Learned estimates of DFT results for known or invented materials.

Task: estimate the ML-r²SCAN+rVV10 result for AuDySrSe<sub>3</sub> (P2<sub>1</sub>).
Answer: formation energy -1.70 eV atom⁻¹

Task: estimate the ML-HSE06 with spin-orbit coupling where it matters, over all directions result for TaO<sub>5</sub>P (Imm2).
Answer: electron effective mass 1.12 mₑ